Surrogate-model predictions

η′-Cu6Sn5 (110)/cubic LiI (100) stack by ML-r2SCAN+rVV10 (remark: this method failed a lab check: work of separation) -> work of separation 0.4 J/m²